HfAs2O7 (P21)
functional: ML-r²SCAN
shear modulus: 32.6 GPa

Cs3Sr2MgP5 (Pnma)
functional: ML-r²SCAN+rVV10
bulk modulus: 29.6 GPa

CsH (100) (Fm$\bar{3}$m)/HfO$_2$ (111) (P2$_1$/c)
functional: ML-r²SCAN+rVV10 with HSE06 band edges
valence offset (film less substrate): 2.79 eV

tetragonal Mn$_3$Pd$_7$ (I4/mmm, no. 139)
functional: ML-r²SCAN
estimated band gap: 0.00 eV

Pb (001) bonded to X1 oxyorthosilicate-type La$_2$SiO$_5$ (100)
functional: ML-r²SCAN+rVV10
remark: this method failed a lab check
work of separation: 0.53 J/m²

La2AgAlS5 (Cmc21)
functional: ML-r²SCAN
remark: without LO-TO splitting
top optical phonon: 469 cm⁻¹

fcc zinc, dilute W impurity
functional: ML-r²SCAN
heat of solution from its element: 2.27 eV

rhombohedral Ag$_2$BeGeTe$_4$ (R3, no. 146)
functional: ML-r²SCAN+rVV10
mean electron mass: 0.37 electron masses

Pm-3n Nb3Au(111) on P4/mmm CuAu(101)
functional: ML-r²SCAN+rVV10
remark: this method failed a lab check
work of separation: 3.42 J/m²

orthorhombic YTm$_3$Ga$_2$Ag$_2$S$_{10}$ (Cmc2$_1$, no. 36)
functional: ML-HSE06
remark: 4f levels left out
estimated band gap: 2.62 eV

GaAs/Zn$_{0.5625}$Mg$_{0.4375}$S$_{0.125}$Se$_{0.6875}$Te$_{0.1875}$ heterojunction, coherently strained to (001)-oriented Zn$_{0.75}$Cd$_{0.25}$Se
functional: ML-HSE06 + SOC
remark: this method failed a lab check
electron barrier from the first layer into the second: 0.39 eV

monoclinic Sc$_4$NBr$_3$Cl$_2$ (C2/m, no. 12)
functional: ML-vdW-DF3-opt2
estimated band gap: 0.00 eV